Within ML-r²SCAN, a Rh3Te2/AlGaAs2(001) stack is found to have an interfacial energy σ of 0.5 J/m².
an OsO2/Si(110) stack was studied in ML-r²SCAN, where its interfacial energy σ equals -5.1 J/m².
a ReO3/InAlP2(110) stack was studied in ML-r²SCAN, where its interfacial energy σ equals -3.0 J/m².
PdSn4 on α-Ga2O3(0001) was studied in ML-r²SCAN, where its interfacial energy σ equals 1.1 J/m².
an YRh2/GaN(000-1) stack was studied in ML-r²SCAN, where its interfacial energy σ equals 1.0 J/m².
an YPt2/Ga2AsSb(001) stack was studied in ML-r²SCAN, where its interfacial energy σ equals 0.3 J/m².
a CrB2/Ge(110) stack was studied in ML-r²SCAN, where its interfacial energy σ equals 1.6 J/m².
a TiCr2/Cd2SeTe(001) stack was studied in ML-r²SCAN, where its interfacial energy σ equals 0.4 J/m².